# Approximate values from a learned model for known or invented materials (not first-principles results)

We ran ML-DFT (r2SCAN) on a neutral missing nickel atom (VNi) in Mg1 Ni4 Sc3 [R-3m, No. 166] (under nickel-rich conditions) and found that its formation enthalpy is 0.77 eV.

We ran ML-DFT (r2SCAN) on a neutral missing nitrogen atom (VN) in Mg1 N1 Zr2 [P63/mmc, No. 194] (under nitrogen-rich conditions) and found that its formation enthalpy is 4.50 eV.

We ran ML-DFT (r2SCAN) on a neutral missing nickel atom (VNi) in Ba1 Ni1 Se2 [P4/nmm, No. 129] (under nickel-rich conditions) and found that its formation enthalpy is 0.54 eV.

When a neutral missing mercury atom (VHg) in Cu2 Hg1 Pb1 Se4 [P-1, No. 2] (under mercury-rich conditions) is calculated with ML-DFT (r2SCAN), the formation enthalpy is 0.96 eV.

When a neutral Ru vacancy in Y2CoRuZn [Imm2] (Ru-rich) is calculated with ML-DFT (r2SCAN), the formation enthalpy is 1.32 eV.

When a neutral missing zinc atom (VZn) in Au6 Mn1 Zn1 [C2/m, No. 12] (under zinc-rich conditions) is calculated with ML-DFT (r2SCAN), the formation enthalpy is 0.99 eV.

When a neutral Rb vacancy in RbSmSe2 [R-3m] (Rb-rich) is calculated with ML-r²SCAN+rVV10, the formation enthalpy is 3.57 eV.

We ran ML-DFT (r2SCAN) on a neutral missing nitrogen atom (VN) in Ag1 Au2 N3 Nb3 Ti6 [Pm, No. 6] (under nitrogen-rich conditions) and found that its formation enthalpy is 4.50 eV.

When a neutral missing barium atom (VBa) in ordered Ba0.6Ca0.4O [P-3m1, No. 164] (under barium-rich conditions) is calculated with ML-r²SCAN+U, the formation enthalpy is 6.53 eV.

We ran ML-DFT (r2SCAN) on a neutral O vacancy in EuNbO3 [Pm-3m] (O-rich) and found that its formation enthalpy is 6.35 eV.

When a neutral missing gold atom (Va(Au)) in Au1 V2 [Fm-3m, No. 225] (under gold-rich conditions) is calculated with ML-DFT (r2SCAN), the formation enthalpy is 2.41 eV.

We ran ML-DFT (r2SCAN) on a neutral Cu vacancy in CuNiTe2 [C2/m] (Cu-rich) and found that its formation enthalpy is 0.16 eV.

We ran ML-r²SCAN+rVV10 on a neutral missing sulfur atom (VS) in Cd1 Ga1 S1 Sb1 [Pca21, No. 29] (under sulfur-rich conditions) and found that its formation enthalpy is 3.12 eV.

We ran ML-r²SCAN+rVV10 on a neutral missing dysprosium atom (VDy) in Cs3 Dy2 Te6 Y1 [C2/m, No. 12] (under dysprosium-rich conditions) and found that its formation enthalpy is 7.30 eV.

We ran ML-DFT (r2SCAN) on a neutral missing copper atom (VCu) in C3 Cu1 W3 [Cmcm, No. 63] (under copper-rich conditions) and found that its formation enthalpy is 0.71 eV.

We ran ML-DFT (r2SCAN) on a neutral missing tin atom (VSn) in distrontium stannate [I4/mmm, No. 139] (under tin-rich conditions) and found that its formation enthalpy is 10.17 eV.

When a neutral missing sulfur atom (VS) in Al3 Bi4 Cu3 S4 [R3m, No. 160] (under sulfur-rich conditions) is calculated with ML-DFT (r2SCAN), the formation enthalpy is 2.99 eV.

We ran ML-r²SCAN+rVV10 on a neutral missing silicon atom (VSi) in S5 Si2 [Cmcm, No. 63] (under silicon-rich conditions) and found that its formation enthalpy is 3.51 eV.

When a neutral missing tantalum atom (VTa) in Si2 Ta3 [P4/mbm, No. 127] (under tantalum-rich conditions) is calculated with ML-DFT (r2SCAN), the formation enthalpy is 1.65 eV.

When a neutral missing lithium atom (VLi) in Cu1 F6 Li2 Mg1 [P1, No. 1] (under lithium-rich conditions) is calculated with ML-DFT (r2SCAN), the formation enthalpy is 4.97 eV.

We ran ML-DFT (r2SCAN) on a neutral Mo vacancy in NbWMoMn [F-43m] (Mo-rich) and found that its formation enthalpy is 2.80 eV.

We ran ML-DFT (r2SCAN) on a neutral missing rhodium atom (VRh) in Rh1 Se2 Zr6 [P-62m, No. 189] (under rhodium-rich conditions) and found that its formation enthalpy is 2.80 eV.

When a neutral missing nitrogen atom (VN) in Cr1 Ge7 N8 [Fm-3m, No. 225] (under nitrogen-rich conditions) is calculated with ML-DFT (r2SCAN), the formation enthalpy is 1.12 eV.

We ran ML-DFT (r2SCAN) on a neutral missing tantalum atom (VTa) in In1 Ru1 Ta1 [Ima2, No. 46] (under tantalum-rich conditions) and found that its formation enthalpy is 2.18 eV.

We ran ML-r²SCAN+rVV10 on a neutral Se vacancy in Cd2TeSe [I-42d] (Se-rich) and found that its formation enthalpy is 3.01 eV.

When a neutral missing copper atom (Va(Cu)) in Cu5 Na1 S8 V2 [P-42m, No. 111] (under copper-rich conditions) is calculated with ML-DFT (r2SCAN), the formation enthalpy is 1.19 eV.

When a neutral missing sulfur atom (VS) in Np1 S3 Ta1 [I41/acd, No. 142] (under sulfur-rich conditions) is calculated with ML-DFT (r2SCAN), the formation enthalpy is 3.85 eV.

We ran ML-r²SCAN+rVV10 on a neutral missing cadmium atom (VCd) in ordered CdTe0.25S0.75 [Pmn21, No. 31] (under cadmium-rich conditions) and found that its formation enthalpy is 3.48 eV.

We ran ML-DFT (r2SCAN) on a neutral missing iridium atom (VIr) in Ga4 Ir1 Sr1 [Pmma, No. 51] (under iridium-rich conditions) and found that its formation enthalpy is 2.33 eV.

When a neutral missing boron atom (VB) in Al1 B8 [P-1, No. 2] (under boron-rich conditions) is calculated with ML-DFT (r2SCAN), the formation enthalpy is 2.21 eV.

When a neutral missing selenium atom (VSe) in O5 Sb2 Se1 [Aem2, No. 39] (under selenium-rich conditions) is calculated with ML-r²SCAN+rVV10, the formation enthalpy is 3.30 eV.

When a neutral missing sulfur atom (VS) in Li2 S1 Si1 Te3 Zn1 [Cm, No. 8] (under sulfur-rich conditions) is calculated with ML-DFT (r2SCAN), the formation enthalpy is 3.23 eV.